A fitted model's guesses for materials that may not exist (not calculations)

We ran an ML model of the study of adsorption in HSE06 (starting from r2SCAN+rVV10's structures) on the (010) Lu₄As₃Se surface (space group Cmmm) and found that its sulfur adsorption energy calculated with the HSE06 hybrid functional is -0.9 eV. We ran ML-r2SCAN meta-GGA on Sc₅Zn₂In₂Ga₂Ag (space group F222) and found that its bulk elastic modulus is 82 GPa. When the (11-20) La₃AsS₃ surface (space group R3c) is calculated with ML-r2SCAN+rVV10, the γ_surf is 1.0 J/m². We ran ML-r2SCAN meta-GGA on the indium tantalum carbide InTaC₂ (space group I-42d) and found that its high-frequency dielectric constant is 9.